Within ML-r2SCAN meta-GGA, Sc2SiO5 (P21/c) is found to have an estimated bandgap of 4.81 eV. The point defect W_Ta in RbTaO₃ (C2/m) was studied in ML-r2SCAN with HSE06 band edges (remark: further charges may be stable), where its (+1/0) CTL above the VBM equals 3.77 eV. Ag3Sn3Se8 (Cmm2) was studied in ML-r2SCAN+rVV10, where its Drude plasma frequency equals 1.60 eV. Within ML-r2SCAN with HSE06 band edges, the point defect Al_Ge in diopside-type CaMgGe₂O₆ (remark: further charges may be stable) is found to have a (0/−1) CTL above the VBM of 1.37 eV. Within ML-r2SCAN with HSE06's shift, amorphous Y82Ta11Ba7 oxide (remark: a learned potential made the glass; this method failed a lab check) is found to have an estimated E_Tauc of 5.11 eV. Within ML-r2SCAN meta-GGA, the (010) surface of SrSi6N8 (Imm2) (from the bulk band edges) is found to have an E_vac − E_VBM of 6.00 eV. rock-salt NaH(100) on hexagonal Ti(0001), lattice match 2 was studied in ML-r2SCAN+rVV10 (remark: this method failed a lab check), where its work of separation equals 1.55 J/m2. Sr₄AuZn (P4/mmm) was studied in ML-r2SCAN meta-GGA, where its Drude plasma frequency equals 3.52 eV. Hf₂InSi₃ (C222₁) was studied in ML-r2SCAN meta-GGA, where its estimated bandgap equals 0.00 eV. Within ML-r2SCAN meta-GGA, ordered CsNa₀.₈₇₅Li₀.₁₂₅MnAs₂ (I4̄m2) is found to have an estimated bandgap of 0.00 eV. Within ML-r2SCAN meta-GGA, Al₄CO₄ (Cmc2₁) is found to have a hole effective mass m_h* of 6.9 m0. GaSnTe₃ (C2/m) was studied in ML-r2SCAN+rVV10, where its formation enthalpy equals -0.24 eV/atom. The neutral point defect V_Am in Am₃MgBi₅ (P6₃/mcm) (Am-rich chemical potentials) was studied in ML-r2SCAN+rVV10, where its formation enthalpy equals 2.63 eV. Within ML-r2SCAN+rVV10, the neutral point defect V_Ra in Ra₂₄As₂₈Te₂₇ (Pm) (Ra-rich chemical potentials) is found to have a formation enthalpy of 5.40 eV. Within an ML model of the study of adsorption in HSE06+D4 (starting from r2SCAN+rVV10's structures), the (113) surface of Mg12InSn3 (P4/mmm) is found to have a CO adsorption energy (HSE06+D4) of -0.67 eV. Y₇Sc₂Te₉As₃ (Imm2) was studied in ML-HSE06 hybrid DFT, where its estimated bandgap equals 0.50 eV. the interface of In₀.₃₁₂₅Ga₀.₆₈₇₅As₀.₄₃₇₅P₀.₅₆₂₅ with AlGaSb (68.75% Al), strained to In₀.₂₅Al₀.₇₅As (001) was studied in ML-HSE06 + SOC (remark: this method failed a lab check), where its conduction band offset E_c(Al₀.₆₈₇₅Ga₀.₃₁₂₅Sb) − E_c(In₀.₃₁₂₅Ga₀.₆₈₇₅As₀.₄₃₇₅P₀.₅₆₂₅) equals 0.31 eV. Within ML-r2SCAN meta-GGA, the neutral point defect V_Zn in HfAlZnN (P6̄2m) (Zn-rich chemical potentials) is found to have a formation enthalpy of 0.50 eV. Nb on Hf's site in HfO2 (P21/c) was studied in ML-r2SCAN meta-GGA (remark: further charges may be stable), where its (0/−1) CTL above the VBM equals 4.29 eV. Within ML-r2SCAN+U, PbMn₄O₈ (C2/m) is found to have a hole effective mass m_h* of 1.78 m0. Within ML-r2SCAN meta-GGA, TeMg₄In₂ (P4₂/mnm) is found to have a bulk modulus B_0 of 41.3 GPa. Within ML-r2SCAN+rVV10 with HSE06 band edges, bcc V(100)/hexagonal AlN(0001)A (remark: this method failed a lab check) is found to have an n-type SBH of 2.57 eV. Within ML-r2SCAN meta-GGA, the neutral point defect V_S in KNbS₂ (P6₃/mmc) (S-rich chemical potentials) is found to have a formation enthalpy of 4.32 eV. Br on S's site in LaCuS2 (P21/c) was studied in ML-r2SCAN with HSE06 band edges (remark: further charges may be stable), where its (+1/0) CTL above the VBM equals 2.16 eV. Within an ML model of a dielectric-dependent hybrid + SOC, the interface of β-Al₁.₂₅In₀.₂₅Ga₀.₅O₃ with β-(Al₀.₇₅In₀.₂₅)₂O₃, strained to β-Al₀.₇₅In₀.₅Ga₀.₇₅O₃ (010) (remark: this method failed a lab check) is found to have a valence band offset E_v(β-Al₁.₂₅In₀.₂₅Ga₀.₅O₃) − E_v(β-Al₁.₅In₀.₅O₃) of 0.11 eV. Ba₄CrSn₃O₁₂ (Im3̄m) was studied in ML-r2SCAN+U+rVV10, where its estimated bandgap equals 0.72 eV. The point defect Mo_Sb in Ba₂LaSbO₆ (R3̄) was studied in ML-r2SCAN with HSE06 band edges (remark: further charges may be stable), where its (0/−1) CTL above the VBM equals 4.24 eV. FrYTlHgBr₆ (C2/m) was studied in ML-r2SCAN+rVV10, where its hole effective mass m_h* equals 2.67 m0. Sr2La3Fe2Nb2As2N7 (I4/mmm) was studied in ML-r2SCAN meta-GGA, where its formation enthalpy equals -1.27 eV/atom. Within ML-r2SCAN+rVV10 with HSE06 band edges, Tl(0001) on YOF(0001) (rhombohedral oxyfluoride structure) is found to have an n-type SBH of 2.44 eV. The (110) surface of Ba15Nd4In10Rh6 (Pbcm) was studied in ML-r2SCAN+rVV10, where its work function Φ equals 2.53 eV. Within ML-r2SCAN with HSE06's shift, melt-quenched amorphous SiZrBaON (27.2 at.% Si, 7.6 at.% Zr, 5.2 at.% Ba, 30 at.% O and 30 at.% N) (remark: a learned potential made the glass; this method failed a lab check) is found to have an estimated E_Tauc of 3.73 eV.